1. Sb1 Se2 Te1 Y4 [P-62m]: ML-r²SCAN+rVV10 modulus of rigidity (G) 40.8 GPa